Neural-network predictions

triclinic BaV13O18 (P1, triclinic) / ML-r²SCAN+U (remark: without LO-TO splitting) / ω_max(Γ) 642 1/cm
monoclinic KAgRu2O8 (C2/m, monoclinic) / ML-DFT-r2SCAN (remark: without LO-TO splitting) / ω_max(Γ) 897 1/cm
orthorhombic NdSc5Pb2C2O17 (Pca21, orthorhombic) / ML-DFT-r2SCAN (remark: without LO-TO splitting) / ω_max(Γ) 1396 1/cm
triclinic Y4ScNb24Cu3Se36O12 (P-1, triclinic) / ML-r²SCANh (remark: without LO-TO splitting) / ω_max(Γ) 580 1/cm
monoclinic Ac3H14IrOs2 (C2/m, monoclinic) / ML-DFT-r2SCAN (remark: without LO-TO splitting) / ω_max(Γ) 2141 1/cm
orthorhombic MgAlNbWN4 (Pbcm, orthorhombic) / ML-DFT-r2SCAN (remark: without LO-TO splitting) / ω_max(Γ) 781 1/cm
CdBe2S3 (Cmc21) / ML-DFT-r2SCAN (remark: without LO-TO splitting) / ω_max(Γ) 587 1/cm
BaGa2GeS6 (P3) / ML-DFT-r2SCAN (remark: without LO-TO splitting) / ω_max(Γ) 427 1/cm
KCa2TiGe3N7 (Pmma) / ML-DFT-r2SCAN (remark: without LO-TO splitting) / ω_max(Γ) 908 1/cm
monoclinic YCoOSe2 (P2/m, monoclinic) / ML-DFT-r2SCAN (remark: without LO-TO splitting) / ω_max(Γ) 519 1/cm
triclinic Mg9V10O24 (P-1, triclinic) / ML-r²SCAN+U (remark: without LO-TO splitting) / ω_max(Γ) 672 1/cm
tetragonal Ga2SiSe (I-42d, tetragonal) / ML-r²SCANh (remark: without LO-TO splitting) / ω_max(Γ) 412 1/cm
BaSr2Al6Te12 (C2) / ML-r²SCAN+rVV10 (remark: without LO-TO splitting) / ω_max(Γ) 373 1/cm
U2BiO8 (Ama2) / ML-r²SCAN+U (remark: without LO-TO splitting) / ω_max(Γ) 799 1/cm
monoclinic Ca5AgO6 (C2/m, monoclinic) / ML-DFT-r2SCAN (remark: without LO-TO splitting) / ω_max(Γ) 479 1/cm
FrBrO3 (R3m) / ML-DFT-r2SCAN (remark: without LO-TO splitting) / ω_max(Γ) 774 1/cm
FeCo2Pt (Cmcm) / ML-DFT-r2SCAN (remark: without LO-TO splitting) / ω_max(Γ) 284 1/cm
Ag4Te2SN4O (R3m) / ML-r²SCAN+D4 (remark: without LO-TO splitting) / ω_max(Γ) 1284 1/cm
Mg4SiGeWO11 (P-1) / ML-DFT-HSE06 (remark: without LO-TO splitting) / ω_max(Γ) 989 1/cm
orthorhombic CaAgF3 (Pnma, orthorhombic) / ML-DFT-r2SCAN (remark: without LO-TO splitting) / ω_max(Γ) 431 1/cm
MgSc2O4 (P3m1) / ML-DFT-r2SCAN (remark: without LO-TO splitting) / ω_max(Γ) 680 1/cm
monoclinic Cs3RbOs2O8 (Pm, monoclinic) / ML-DFT-r2SCAN (remark: without LO-TO splitting) / ω_max(Γ) 888 1/cm
tetragonal Be(NO3)2 (I-42d, tetragonal) / ML-DFT-r2SCAN (remark: without LO-TO splitting) / ω_max(Γ) 1610 1/cm
monoclinic K3Ba2Mo2O8(AsO4) (Cc, monoclinic) / ML-r²SCAN0 (remark: without LO-TO splitting) / ω_max(Γ) 978 1/cm
Pr2Si3O9 (Fmmm) / ML-DFT-HSE06 (remark: without LO-TO splitting) / ω_max(Γ) 1080 1/cm
monoclinic Nb4V6Zn5O30 (C2, monoclinic) / ML-DFT-r2SCAN (remark: without LO-TO splitting) / ω_max(Γ) 991 1/cm
monoclinic Na2Ti4SeBr7Cl4 (P21/c, monoclinic) / ML-r²SCAN+U (remark: without LO-TO splitting) / ω_max(Γ) 338 1/cm
magnetoplumbite-type SrCo12O19 / ML-DFT-r2SCAN (remark: without LO-TO splitting) / ω_max(Γ) 752 1/cm
monoclinic Ca2YVO6 (P21/c, monoclinic) / ML-DFT-r2SCAN (remark: without LO-TO splitting) / ω_max(Γ) 758 1/cm
orthorhombic PbMg(TeO3)2 (P212121, orthorhombic) / ML-DFT-r2SCAN (remark: without LO-TO splitting) / ω_max(Γ) 772 1/cm
monoclinic K2Bi4O7 (C2/c, monoclinic) / ML-DFT-r2SCAN (remark: without LO-TO splitting) / ω_max(Γ) 648 1/cm
tetragonal KInSe2 (I-42d, tetragonal) / ML-r²SCAN+rVV10 (remark: without LO-TO splitting) / ω_max(Γ) 224 1/cm